Estimates, from a fitted model

# ML-estimated volume per atom [Å³]; ML-estimated formation enthalpy [eV per atom]; ML-estimated Young's modulus [gigapascals]; ML-estimated bulk modulus [GPa]; ML-estimated melting point [kelvin]
C2F6Pb, 13.91, -1.82, 23.8, 22.1, 483
AlCa4N5Si, 13.68, -1.37, 157, 114, 1911
Ce2O13S2W2, 14.11, -2.41, 76, 58, 1288
B2Bi2CuO7, 12.24, -1.81, 93, 73, 1233
NdRu2As1.7P0.3, 17.48, -0.86, 172, 111, 1835
Fe5GaSe9, 19.48, -0.45, 83, 65, 1186
B3Na6O9Sc, 11.52, -2.59, 81, 66, 1333
BiO8SbSe2, 14.50, -1.19, 68, 43.6, 987